# Neural-network predictions for real and hypothetical materials (not simulated directly)

- cubic CuI (110) covered by cubic SrF2 (111): ML-r²SCAN+rVV10 (remark: this method failed a lab check) work of separation 0.21 J/m²